monoclinic ThSe₃ (thorium triselenide) (P2₁/m, No. 11) / ML-r2SCAN+rVV10 (remark: without LO-TO splitting) / maximum zone-center phonon frequency (no LO-TO splitting) 281 1/cm
In4Ni2Te3As4 (Pm-3m) / ML-r2SCAN+rVV10 / enthalpy of formation -0.2 eV per atom